Surrogate-model predictions

## Al(111) on a C(0001) (graphite type) substrate
ML-estimated r2SCAN+rVV10 results
remark: this method failed its lab check
ideal work of separation: 0.2 J/m^2

## hexagonal Be(0001)/cubic Nb3Sn(111)
ML-estimated r2SCAN+rVV10 results
ideal work of separation: 3.4 J/m^2

## orthorhombic NbB(010)/antifluorite K2Te(110)
ML-estimated r2SCAN+rVV10 results
remark: this method failed a lab check: work of separation
ideal work of separation: 1 J/m^2

## Ag(001) on a Ti-terminated 211 MAX-type Ti2AlN(0001) substrate
ML-estimated r2SCAN+rVV10 results
remark: this method has passed no lab check, and failed one on pairs that react
ideal work of separation: 3.3 J/m^2

## fcc Pt(111)/cubic CsCl(100)
ML-estimated r2SCAN+rVV10 results
remark: this method failed a lab check: work of separation
ideal work of separation: 0.7 J/m^2

## orthorhombic Cu3Sn(001)/L21 Co2FeAl(100)
ML-estimated r2SCAN+rVV10 results
ideal work of separation: 3.3 J/m^2

## tetragonal Nb4O5(101)/rutile IrO2(100)
ML-estimated r2SCAN+rVV10 results
ideal work of separation: 3.3 J/m^2

## NaCl-type NdTe(100)/tetragonal ZnF2(110)
ML-estimated r2SCAN+rVV10 results
remark: this method failed a lab check: work of separation
ideal work of separation: 1.1 J/m^2

## trigonal Ti2O(0001)/tetragonal Cu2HgGeS4(110)
ML-estimated r2SCAN+rVV10 results
remark: this method failed a lab check: work of separation
ideal work of separation: 3.5 J/m^2

## tetragonal TaO2(100)/orthorhombic YSi(111)
ML-estimated r2SCAN+rVV10 results
ideal work of separation: 1.7 J/m^2

## P63/mmc Co(0001) on P-1 HfZrO4(110) [baddeleyite (110)]
ML-estimated r2SCAN+rVV10 results
remark: this method failed a lab check: work of separation
ideal work of separation: 1.4 J/m^2

## Pm-3m Pd3Sn(110) on Pm-3m MgPd(111)
ML-estimated r2SCAN+rVV10 results
ideal work of separation: 3.2 J/m^2

## Ir(001) on an Al-terminated 211 MAX-type Ti2AlC(0001) substrate
ML-estimated r2SCAN+rVV10 results
remark: this method has passed no lab check, and failed one on pairs that react
ideal work of separation: 5.8 J/m^2

## P63/mmc Tc(10-10) on F-43m TiCoSb(110)
ML-estimated r2SCAN+rVV10 results
remark: this method failed a lab check: work of separation
ideal work of separation: 3.5 J/m^2

## P-4m2 InGaSb2(112) [zincblende (110)] on Cmcm NaAlF4(010)
ML-estimated r2SCAN+rVV10 results
ideal work of separation: 0.2 J/m^2

## hexagonal AuSn(10-10)/orthorhombic SrSnO3(010)
ML-estimated r2SCAN+rVV10 results
remark: this method failed a lab check: work of separation
ideal work of separation: 1.2 J/m^2

## Im-3m Nb(100) on C2/m Sc2Si2O7(010)
ML-estimated r2SCAN+rVV10 results
remark: this method failed a lab check: work of separation
ideal work of separation: 1.7 J/m^2

## CuAu(101) on a ZrO2-terminated cubic perovskite-type BaZrO3(001) substrate
ML-estimated r2SCAN+rVV10 results
remark: this method failed a lab check: a work of adhesion's change between two substrates
ideal work of separation: 1.1 J/m^2

## R-3m TlBiS2(01-12) on P21/c Ba2Bi2O5(100)
ML-estimated r2SCAN+rVV10 results
ideal work of separation: 0.8 J/m^2

## I41/a BaWO4(101) on Fdd2 PdF4(110)
ML-estimated r2SCAN+rVV10 results
ideal work of separation: 0.7 J/m^2

## hexagonal TiB2(0001)/rhombohedral Ba2BiSbO6(0001)
ML-estimated r2SCAN+rVV10 results
remark: this method failed a lab check: work of separation
ideal work of separation: 2.2 J/m^2

## TiSi2(010) (Fddd)/rhombohedral La4Ti3O12(0001)
ML-estimated r2SCAN+rVV10 results
remark: this method failed a lab check: work of separation
ideal work of separation: 1.1 J/m^2

## anti-ThCr2Si2-type Gd2BiO2(101)/rhombohedral MnTiO3(01-12)
ML-estimated r2SCAN+rVV10 results
remark: this method failed a lab check: work of separation
ideal work of separation: 1.7 J/m^2

## I4/mmm TiH2(101) on Pm-3m Sr3SnO(100)
ML-estimated r2SCAN+rVV10 results
ideal work of separation: 1.1 J/m^2